Output of a DFT surrogate for possibly hypothetical materials.

| Crystal | Space group | System | Theory | Surface energy [J/m²] |
|---|---|---|---|---|
| indium rhenium germanide (In<sub>2</sub>Re<sub>12</sub>Ge<sub>7</sub>) | #174 | (12-31) surface | ML-r²SCAN | 1.6 |